- Mg3Rh2P2 (Pbcm): ML-r2SCAN meta-GGA plasma frequency 2.54 eV
- AlK2OsO4 (I-4m2): ML-r2SCAN meta-GGA hole mass 4.4 m_e
- CaPbZrTiO6 (P21): ML-r2SCAN+rVV10 mean lattice thermal conductivity with one isotope of each element at 300 K by the Boltzmann equation in r2SCAN 1.99 W/(m K)
- Si3N4 (R3), B replacing Si (B(Si)): an ML model of the study of a defect (r2SCAN, against HSE06's band edges, with one trapped carrier's self-interaction removed) (remark: further charges may be stable) defect's formation energy in mid-gap, under the growth that favours it 1.40 eV
- Zr2CO(001) surface (C2/c): ML-RPBE adsorption energy of C by RPBE 2.36 eV
- amorphous Ge15Sn12Se73: ML-r2SCAN with HSE06's shift (remark: a learned potential made the glass; this method failed a lab check) estimated Tauc gap 1.41 eV
- YGe2NbO8 (I-4m2): ML-r2SCAN meta-GGA hole mass 3.00 m_e
- amorphous Sb20As15Te65: ML-HSE06 hybrid DFT (remark: a learned potential made the glass) estimated gap without tail states 1.17 eV
- MgZn2Te2Se(010) surface (Cmc21), from the bulk band edges: ML-r2SCAN+rVV10 ionization potential 5.81 eV
- Cs2Se3 (110) covered by MgBr2 (0001): ML-r2SCAN+rVV10 with HSE06 band edges valence offset (film less substrate) -3.74 eV
- Li2Ni5O9 (P1): ML-r2SCAN meta-GGA static dielectric constant 13.7
- Ti7NbO16 (Immm): ML-r2SCANh estimated band gap 0.15 eV
- Ni2SiSe2 (P63/mmc): ML-r2SCAN+rVV10 plasma frequency 3.64 eV
- amorphous Si73Al27 oxynitride with 37% N: ML-r2SCAN meta-GGA (remark: a learned potential made the glass) formation energy -2.18 eV/atom
- AsPS3 (P21/c): ML-r2SCAN+rVV10 shear modulus 11.3 GPa
- BaLaZn2 (C2/m): ML-r2SCAN meta-GGA shear modulus 11.3 GPa
- amorphous indium aluminum zinc oxide (In0.41Al0.36Zn0.23O1.385): ML-r2SCAN meta-GGA (remark: a learned potential made the glass) static dielectric constant 12.5
- Li3Cr2GeCl6F5 (Pm): ML-r2SCAN+rVV10 bulk modulus 28.0 GPa
- Os3In on amorphous HfO2: ML-r2SCAN meta-GGA (remark: a learned potential made the glass; this method failed a lab check) effective work function 4.13 eV
- La3BS6(021) surface (Cmc21): ML-r2SCAN+rVV10 surface energy 0.65 J/m²
- amorphous La94Nb6 oxide: ML-r2SCAN+rVV10 (remark: a learned potential made the glass) Young's modulus 78 GPa
- Bi3Se4 (0001)/Bi4Si3O12 (100): ML-r2SCAN+rVV10 (remark: this method failed a lab check) work of separation 0.33 J/m²
- HCuS4 (I4/mcm): ML-r2SCAN meta-GGA shear modulus 13.6 GPa
- ZnBe3MoN4 (R3m): ML-r2SCAN meta-GGA hole mass 0.80 m_e